Rough figures, taken from calculations and perturbed at random

Crystal; Space group; Case; Functional; Result
bixbyite In2O3; Ia-3, no. 206; H interstitial defect paired with a H interstitial defect (H_i–H_i); approximate HSE06 hybrid DFT; Eb (energy released on pairing) for Fermi level at the host's own trapped hole's level -0.65 eV
diamond cubic Si; Fd-3m; In on Si's site next to interstitial Na; approximate HSE06 hybrid DFT; Eb (energy released on pairing) for n-type limit, EF = Ec 0.71 eV